Provenance: each value below was estimated by a machine-learned model emulating the named method, and none was calculated or measured. Some random noise has been added.

The entry for Co on Be's site next to Ni on Be's site in wurtzite BeO (P63mc) records the ML-estimated DFT-HSE06 binding energy of the complex (neutral pair from neutral constituents, isolated defects minus complex) as 2.33 eV.
The ML-estimated DFT-HSE06 result for the pair binding energy (positive means attraction) for neutral pair from neutral constituents of substitutional Sn on the Zn site complexed with the Co interstitial (Sn_Zn–Coᵢ) in IGZO (InGaZnO₄) (P2/m, #10, an ordered alloy) is -0.4 eV.
The short answer is that the ML-estimated DFT-HSE06 Eb (neutral pair from neutral constituents, positive = bound) for a vacancy of Ga next to interstitial Ag in zinc-blende GaSb (F-43m) is about 2.3 eV.
With exchange and correlation described by ML-estimated DFT-HSE06, the defect-pair binding energy for Mn on the Mo sublattice adjacent to substitutional Se on the S site in ML MoS2 (remark: all defects neutral) is 0.2 eV.
In the case of the complex formed by a substitutional Ti impurity at the Sc site and a substitutional P impurity at the O site in cubic Sc2O3, the complex binding energy (neutral defects, positive means attraction) from ML-estimated DFT-HSE06 is about 2.88 eV.
What does ML-estimated DFT-HSE06 give for the pairing energy for neutral pair from neutral constituents (energy cost of separating the pair) of lithium incorporated on the tin sublattice adjacent to a missing oxygen atom in α-tin monoxide (P4/nmm)? about 1.88 eV.
[ML-estimated DFT-HSE06] The binding energy of the complex (neutral pair from neutral constituents, positive = bound) for Bi on O's site next to interstitial H in rutile GeO2 (P42/mnm) is about 0.91 eV.
If you need the association energy (neutral pair from neutral constituents, energy released on pairing) for Ba on B's site next to Bi on B's site in cubic BAs (F-43m), ML-estimated DFT-HSE06 gives 1.7 eV.
The short answer is that the ML-estimated DFT-HSE06 binding energy of the complex for neutral pair from neutral constituents (positive if bound) for the Ni_Ga-Znᵢ complex in zinc-blende GaAs is 1.33 eV.
Going by ML-estimated DFT-HSE06, the binding energy for an adsorbed Al atom with Mn on the Mo sublattice as its nearest neighbour in ML MoSe2 (remark: all defects neutral) should be about 1.53 eV.
For the E_bind (neutral defects, positive means attraction) of F on O's site next to interstitial Au in ZrSiO4 (I41/amd), ML-estimated DFT-HSE06 yields about 2.41 eV.
Q: What is the ML-estimated DFT-HSE06 association energy (neutral pair from neutral constituents, energy released on pairing) for W on Ce's site next to interstitial Na in ceria (CeO2) (Fm-3m)? A: 0.90 eV.
In this work, the association energy for neutral defects (energy released on pairing) for Br on As's site next to interstitial Co in zinc-blende AlAs (F-43m) at the ML-estimated DFT-HSE06 level is about 0.5 eV.
Density functional theory with ML-estimated DFT-HSE06 puts the complex binding energy for neutral defects (energy cost of separating the pair) for a nearest-neighbor W_In–v_As pair in CuAu-I ordered In₀.₅Ga₀.₅As (No. 115, an ordered alloy) at about -0.4 eV.
Modelling a pair made of an In atom occupying a Be lattice site and an interstitial W atom in wurtzite BeO with ML-estimated DFT-HSE06, one finds that the binding energy for neutral pair from neutral constituents (isolated defects minus complex) is about -0.2 eV.
System: the Ru-La pair (Ru_i–La_Mo) in 2H-MoS2; functional: ML-estimated DFT-HSE06; binding energy (positive if they attract) (between neutral defects): about 1.5 eV.
Next is the Co_i-Li_i associate in 2H-WSe2, where ML-estimated DFT-HSE06 puts the binding energy (positive if they attract) (between neutral defects) at about 0.8 eV.
If ML-estimated DFT-HSE06 is used for the P_C–Cu_i complex in 4H-CSi, the resulting complex binding energy (neutral pair from neutral constituents, isolated defects minus complex) is 0.8 eV.
